# A fitted model's guesses for possibly hypothetical materials

[ML-r2SCAN+rVV10, quasi-harmonic to first order] LiAgCdGeS4 (I-4): mean linear thermal expansion at 300 K by r2SCAN = 7 10⁻⁶/K